{"compound": "cubic sodium tungsten sulfide Na2WS4", "space_group": "Fd-3m, No. 227", "system": "interstitial boron atom (B_i)", "method": "an ML model of the study of a defect (r2SCAN, against HSE06's band edges)", "remark": "further charges may be stable", "defect formation enthalpy at mid-gap E_F under the growth conditions most favourable to the defect [eV]": 2.7}
{"compound": "rhombohedral magnesium beryllium sulfide MgBe3S4", "space_group": "R3m, No. 160", "system": "antisite magnesium on the sulfur sublattice (Mg_S), Δμ at the growth limit of lowest defect ΔH_f", "method": "ML-r2SCAN with HSE06 band edges", "remark": "further charges may be stable", "midgap formation energy [eV]": 2.4}
{"compound": "orthorhombic lithium magnesium aluminum phosphide LiMgAl3P4", "space_group": "Pmn2_1, No. 31", "system": "phosphorus-site vacancy (V_P), Δμ at the growth limit of lowest defect ΔH_f", "method": "ML-r2SCAN with HSE06 band edges", "remark": "further charges may be stable", "midgap formation energy [eV]": 2.1}
{"compound": "hexagonal lanthanum beryllium aluminum sulfide La3BeAlS7", "space_group": "P6_3, No. 173", "system": "antisite beryllium on the aluminum sublattice (Be_Al), Δμ at the growth limit of lowest defect ΔH_f", "method": "ML-r2SCAN+rVV10 with HSE06 band edges", "remark": "further charges may be stable", "midgap formation energy [eV]": 0.1}
{"compound": "Zr4Ti3Pb2O18", "space_group": "Pc", "system": "Zr vacancy, in the growth that favours it most", "method": "ML-r2SCAN with HSE06 band edges", "remark": "further charges may be stable", "midgap formation energy [eV]": 5.0}
{"compound": "monoclinic BaGe(PO4)2", "space_group": "C2/m, No. 12", "system": "oxygen-site chlorine (Cl_O), Δμ at the growth limit of lowest defect ΔH_f", "method": "ML-r2SCAN with HSE06 band edges", "remark": "further charges may be stable", "midgap formation energy [eV]": 1.8}
{"compound": "monoclinic strontium cadmium sulfide SrCd3S4", "space_group": "Pm, No. 6", "system": "cadmium-site manganese (Mn_Cd), Δμ at the growth limit of lowest defect ΔH_f", "method": "ML-r2SCAN+rVV10 with HSE06 band edges", "remark": "further charges may be stable", "midgap formation energy [eV]": 0.0}
{"compound": "orthorhombic palladium platinum sulfide PdPt2S3", "space_group": "Pmmm, No. 47", "system": "sulfur-site phosphorus (P_S), Δμ at the growth limit of lowest defect ΔH_f", "method": "ML-r2SCAN with HSE06 band edges", "remark": "further charges may be stable", "midgap formation energy [eV]": 1.0}
{"compound": "rhombohedral iron ytterbium oxide FeYb3O6", "space_group": "R-3, No. 148", "system": "iron-site silicon (Si_Fe), Δμ at the growth limit of lowest defect ΔH_f", "method": "ML-r2SCAN with HSE06 band edges", "remark": "further charges may be stable", "midgap formation energy [eV]": 0.9}
{"compound": "monoclinic calcium indium nitride Ca3In2N4", "space_group": "C2/c, No. 15", "system": "antisite indium on the calcium sublattice (In_Ca), Δμ at the growth limit of lowest defect ΔH_f", "method": "ML-r2SCAN with HSE06 band edges", "remark": "further charges may be stable", "midgap formation energy [eV]": 0.9}
{"compound": "tetragonal YZnAsO", "space_group": "P4/nmm, No. 129", "system": "zinc-site neodymium (Nd_Zn), Δμ at the growth limit of lowest defect ΔH_f", "method": "ML-r2SCAN with HSE06 band edges", "remark": "further charges may be stable", "midgap formation energy [eV]": 2.6}
{"compound": "tetragonal ordered Mg0.5Hg0.25Zn0.25S", "space_group": "I-42m, No. 121", "system": "mercury-site lanthanum (La_Hg), Δμ at the growth limit of lowest defect ΔH_f", "method": "ML-r2SCAN with HSE06 band edges", "remark": "further charges may be stable", "midgap formation energy [eV]": 1.2}
{"compound": "tetragonal ordered Zn0.5Mg0.5Se", "space_group": "I-42d, No. 122", "system": "antisite magnesium on the zinc sublattice (Mg_Zn), Δμ at the growth limit of lowest defect ΔH_f", "method": "ML-r2SCAN with HSE06 band edges", "remark": "further charges may be stable", "midgap formation energy [eV]": 0.0}
{"compound": "beta-NH4CH2O2N", "system": "carbon-site antimony (Sb_C), Δμ at the growth limit of lowest defect ΔH_f", "method": "ML-r2SCAN with HSE06 band edges", "remark": "further charges may be stable", "midgap formation energy [eV]": 2.8}
{"compound": "RuNb2O6", "space_group": "R3", "system": "interstitial Ru, in the growth that favours it most", "method": "ML-r2SCAN with HSE06 band edges", "remark": "further charges may be stable", "midgap formation energy [eV]": 3.7}
{"compound": "orthorhombic zirconium oxide ZrO2", "space_group": "Pbca, No. 61", "system": "zirconium self-interstitial (Zr_i), Δμ at the growth limit of lowest defect ΔH_f", "method": "ML-r2SCAN with HSE06 band edges", "remark": "further charges may be stable", "midgap formation energy [eV]": 1.4}
{"compound": "monoclinic yttrium copper selenide YCuSe2", "space_group": "C2/m, No. 12", "system": "copper-site palladium (Pd_Cu), Δμ at the growth limit of lowest defect ΔH_f", "method": "ML-r2SCAN with HSE06 band edges", "remark": "further charges may be stable", "midgap formation energy [eV]": 1.1}
{"compound": "LaScNi2Bi2", "space_group": "P-4m2", "system": "V on La's site, in the growth that favours it most", "method": "ML-r2SCAN with HSE06 band edges", "remark": "further charges may be stable", "midgap formation energy [eV]": 1.5}
{"compound": "tetragonal barium cadmium telluride BaCdTe2", "space_group": "I-42d, No. 122", "system": "cadmium-site vacancy (V_Cd), Δμ at the growth limit of lowest defect ΔH_f", "method": "ML-r2SCAN+rVV10 with HSE06 band edges", "remark": "further charges may be stable", "midgap formation energy [eV]": 0.6}
{"compound": "cubic ruthenium silicide RuSi", "space_group": "P2_13, No. 198", "system": "interstitial lithium atom (Li_i)", "method": "an ML model of the study of a defect (r2SCAN, against HSE06's band edges)", "remark": "further charges may be stable", "defect formation enthalpy at mid-gap E_F under the growth conditions most favourable to the defect [eV]": 3.3}
{"compound": "monoclinic lanthanum bismuth sulfide LaBi3S6", "space_group": "P2_1/m, No. 11", "system": "lanthanum-site vacancy (V_La), Δμ at the growth limit of lowest defect ΔH_f", "method": "ML-r2SCAN+rVV10 with HSE06 band edges", "remark": "further charges may be stable", "midgap formation energy [eV]": 1.3}
{"compound": "CaSc2O4", "space_group": "P-3m1", "system": "interstitial S", "method": "an ML model of the study of a defect (r2SCAN, against HSE06's band edges)", "remark": "further charges may be stable", "defect formation enthalpy at mid-gap E_F under the growth conditions most favourable to the defect [eV]": 4.6}
{"compound": "monoclinic YBe3TlCo2O9", "space_group": "P2_1/c, No. 14", "system": "beryllium-site lithium (Li_Be), Δμ at the growth limit of lowest defect ΔH_f", "method": "ML-r2SCAN with HSE06 band edges", "remark": "further charges may be stable", "midgap formation energy [eV]": 1.1}
{"compound": "tetragonal ThOSe", "space_group": "P4/nmm, No. 129", "system": "thorium-site molybdenum (Mo_Th), Δμ at the growth limit of lowest defect ΔH_f", "method": "ML-r2SCAN with HSE06 band edges", "remark": "further charges may be stable", "midgap formation energy [eV]": 2.8}
{"compound": "orthorhombic Sc2TeSe2", "space_group": "Immm, No. 71", "system": "interstitial hydrogen atom (H_i)", "method": "an ML model of the study of a defect (r2SCAN+rVV10, against HSE06's band edges)", "remark": "further charges may be stable", "defect formation enthalpy at mid-gap E_F under the growth conditions most favourable to the defect [eV]": 1.5}
{"compound": "orthorhombic barium yttrium copper selenide BaYCuSe3", "space_group": "Cmcm, No. 63", "system": "yttrium-site vanadium, Δμ at the growth limit of lowest defect ΔH_f", "method": "ML-r2SCAN+rVV10 with HSE06 band edges", "remark": "further charges may be stable", "midgap formation energy [eV]": 0.7}
{"compound": "Ca4ZrHf3Si4O20", "space_group": "P-1", "system": "Bi on Ca's site", "method": "an ML model of the study of a defect (r2SCAN, against HSE06's band edges)", "remark": "further charges may be stable", "defect formation enthalpy at mid-gap E_F under the growth conditions most favourable to the defect [eV]": 0.2}
{"compound": "monoclinic ordered AgGaSe1.5S0.5", "space_group": "C2, No. 5", "system": "selenium-site nitrogen (N_Se)", "method": "an ML model of the study of a defect (r2SCAN, against HSE06's band edges)", "remark": "further charges may be stable", "defect formation enthalpy at mid-gap E_F under the growth conditions most favourable to the defect [eV]": 2.5}
{"compound": "monoclinic strontium tantalum oxide Sr4Ta2O9", "space_group": "P2_1/c, No. 14", "system": "interstitial hydrogen atom (H_i), Δμ at the growth limit of lowest defect ΔH_f", "method": "ML-r2SCAN with HSE06 band edges", "remark": "further charges may be stable", "midgap formation energy [eV]": 0.6}
{"compound": "InGa3O6", "space_group": "P-1", "system": "interstitial Na", "method": "an ML model of the study of a defect (r2SCAN, against HSE06's band edges)", "remark": "further charges may be stable", "defect formation enthalpy at mid-gap E_F under the growth conditions most favourable to the defect [eV]": 0.8}
{"compound": "orthorhombic ordered Mg0.5Zn0.5O", "space_group": "Pmc2_1, No. 26", "system": "magnesium-site aluminum (Al_Mg)", "method": "an ML model of the study of a defect (r2SCAN, against HSE06's band edges, with one trapped carrier's self-interaction removed)", "remark": "further charges may be stable", "defect formation enthalpy at mid-gap E_F under the growth conditions most favourable to the defect [eV]": -1.1}
{"compound": "monoclinic Ba2CaB2S6", "space_group": "C2/m, No. 12", "system": "barium-site lithium (Li_Ba), Δμ at the growth limit of lowest defect ΔH_f", "method": "ML-r2SCAN+rVV10 with HSE06 band edges", "remark": "further charges may be stable", "midgap formation energy [eV]": 0.4}